Surrogate-model predictions

With ML-predicted r2SCAN+rVV10, we obtain for rhombohedral KLaO2(0001) with a trigonal Tm2O2S(0001) overlayer a work of separation of 0.41 J/m².

Calculations on P4/mbm V3B2(110) on P-3m1 Ti2O(01-11) with ML-predicted r2SCAN+rVV10 yield a work of separation of 4.6 J/m².

Calculations on Fm-3m Li2O(111) on Pna21 BiInO3(010) with ML-predicted r2SCAN+rVV10 yield a work of separation of 0.68 J/m².

Calculations on orthorhombic BaSiN2(010) with a cubic ScS(100) overlayer with ML-predicted r2SCAN+rVV10 (remark: this method failed a lab check: work of separation) yield a work of separation of 0.34 J/m².

With ML-predicted r2SCAN+rVV10, we obtain for R-3c LaCuO3(11-20) on P4/nmm BiOF(001) (remark: this method failed a lab check: work of separation) a work of separation of 0.78 J/m².

With ML-predicted r2SCAN+rVV10, we obtain for I-42m Cu2ZnSiTe4(001) on P4/nmm NaMgAs(101) a work of separation of 0.62 J/m².

Calculations on cubic GaAs(111)B with a rhombohedral PtTe(0001) overlayer with ML-predicted r2SCAN+rVV10 (remark: this method failed a lab check: work of separation) yield a work of separation of 0.54 J/m².

With ML-predicted r2SCAN+rVV10, we obtain for Al(111) on Si3N4(10−10) (α-silicon nitride structure) (remark: this method failed its lab check) a work of separation of 2.56 J/m².

With ML-predicted r2SCAN+rVV10, we obtain for Fm-3m Yb(110) on F-43m CdTe(110) (remark: this method failed a lab check: work of separation) a work of separation of 1.61 J/m².

Calculations on P-3m1 Co2AlSi2(0001) on R-3m YOF(01-12) with ML-predicted r2SCAN+rVV10 (remark: this method failed a lab check: work of separation) yield a work of separation of 1.44 J/m².

Calculations on trigonal Ti6O(10-10) with a B2 TbMg(111) overlayer with ML-predicted r2SCAN+rVV10 yield a work of separation of 2.96 J/m².

With ML-predicted r2SCAN+rVV10, we obtain for tetragonal TlSe(211) with a tetragonal Nb3B2(110) overlayer (remark: this method failed a lab check: work of separation) a work of separation of 3.25 J/m².

Calculations on Fd-3m LiGa(111) on P-3m1 CaMg2As2(0001) with ML-predicted r2SCAN+rVV10 (remark: this method failed a lab check: work of separation) yield a work of separation of 1.24 J/m².

Calculations on half-Heusler TmNiSb(110) with a cubic Sc3InN(110) overlayer with ML-predicted r2SCAN+rVV10 (remark: this method failed a lab check: work of separation) yield a work of separation of 2.48 J/m².

Calculations on I4/mmm Bi2O2Se(101) on R-3 SbI3(0001) with ML-predicted r2SCAN+rVV10 yield a work of separation of 0.31 J/m².

With ML-predicted r2SCAN+rVV10, we obtain for orthorhombic SnS(100) with a cubic CdTe(111)B overlayer a work of separation of 0.43 J/m².

Calculations on P63/mmc Pt2B(0001) on I4/mmm SrO2(001) with ML-predicted r2SCAN+rVV10 (remark: this method failed a lab check: work of separation) yield a work of separation of 0.93 J/m².

Calculations on β-MoTe2(001) with a tetragonal MoO2(101) overlayer with ML-predicted r2SCAN+rVV10 yield a work of separation of 0.65 J/m².

With ML-predicted r2SCAN+rVV10, we obtain for Im-3m Li(100) on P-3m1 SrMg2As2(10-11) (remark: this method failed a lab check: work of separation) a work of separation of 0.78 J/m².

Calculations on fcc Cu(111) with a rhombohedral HgIn(11-20) overlayer with ML-predicted r2SCAN+rVV10 yield a work of separation of 1.9 J/m².

With ML-predicted r2SCAN+rVV10, we obtain for Fm-3m VN(100) on Pm-3n Nb3Ge(110) a work of separation of 3.29 J/m².

Calculations on B2 TbMg(110) with a C15 NdMg2(111) overlayer with ML-predicted r2SCAN+rVV10 yield a work of separation of 1.55 J/m².

With ML-predicted r2SCAN+rVV10, we obtain for L12 ScRh3(111) with an orthorhombic Co2Si(001) overlayer a work of separation of 4.26 J/m².

Calculations on Fm-3m Pb(111) on P6/mmm ThIr5(0001) with ML-predicted r2SCAN+rVV10 yield a work of separation of 3.05 J/m².